Estimates, from a fitted model

For each compound: ML-estimated highest phonon frequency [THz]; ML-estimated Young's modulus [GPa]; ML-estimated formation enthalpy [eV/at.]; ML-estimated bulk modulus [GPa]
Na6Cr4Fe2Mo3O20 is 24 100 -2.12 90
As$_{2}$Pd$_{3}$S$_{8}$ is 14 29 -0.27 18
PdRb$_{2}$O$_{2}$ is 15 74 -1.21 61
K2Si2Pd is 19 37 -0.28 28
Zr$_{0.3}$Ru$_{1.7}$H$_{1.7}$ is 28 230 -0.11 230
NbCaBa$_{2}$O$_{6}$ is 24 170 -3.25 120
NbK$_{3}$Se$_{4}$ is 9.4 18 -1.25 17
Mg$_{2}$As$_{0.25}$P$_{1.75}$O$_{7}$ is 37 160 -2.81 110
Bi$_{4}$Co$_{9}$Ti$_{2}$O$_{23}$ is 23 140 -1.59 120
SbBi (space group R3m) is 3.5 47 -0.04 37
SnPd$_{3}$S$_{3}$Cl is 13 57 -0.50 59
AgPWO$_{6}$ is 37 79 -1.97 73
Lu$_{0.9}$Tm$_{0.1}$H$_{1.96}$N$_{0.02}$ (space group Fm$\bar{3}$m) is 38 140 -0.73 80
nickel monocarbide is 26 240 0.16 220
V2BiBO8 is 36 90 -2.19 74
NaMgBrF6 is 18 36 -2.28 24